Approximate values: calculated results with some random noise added.

Property: hole Schottky barrier; system: P63/mmc Ti2AlN(0001) on P42/mcm AgTaF6(001) (remark: this method failed a lab check: a barrier's change between two metals on one substrate); approximate r2SCAN+rVV10 with HSE06 band edges value: about 4.24 eV.
In this work, the energy with respect to the main interfacial site when replacing indium in the first atomic layer of InP for beryllium sitting on gallium or indium sites where the In<sub>0.5</sub>Ga<sub>0.5</sub>As layer meets the underlying InP(001) (1.43×10¹⁴ atoms/cm²) at the approximate DFT-HSE06 level is about 0.11 eV.
System: the P<sub>Te</sub>–Ag<sub>Cd</sub> complex in zinc-blende cadmium(II) telluride; functional: approximate DFT-r2SCAN; charge-state transition level (-1/-2) referenced to the VBM: about 1.04 eV.
For the S<sub>O</sub>–Mg<sub>Ga</sub> complex in beta-gallium sesquioxide, the pair binding energy (neutral defects, positive means attraction) at the approximate DFT-HSE06 level of theory is 0.75 eV.
The approximate r2SCAN+rVV10 value of the separation work for a film of Bi(0001) on MoO<sub>2</sub>(−101) is 0.49 J m-2.
Our approximate DFT-HSE06 estimate of the pair binding energy (neutral defects, positive means attraction) for the Al<sub>Si</sub>–Al<sub>Si</sub> complex in low quartz (silicon(IV) oxide) is 0.1 eV.
The approximate DFT-HSE06 value of the energy of the impurity replacing Ga in the third atomic layer of GaN with respect to the main interface site for zinc sitting on aluminum or gallium sites where the Al<sub>0.25</sub>Ga<sub>0.75</sub>N layer meets the underlying GaN(0001) (2.85×10¹⁴ atoms/cm²) is about 0.0 eV.
The electron Schottky barrier for Rh<sub>2</sub>Si/Si(111), with B segregation (remark: this method failed its lab check), according to approximate r2SCAN with HSE06 band edges, is 0.21 eV.
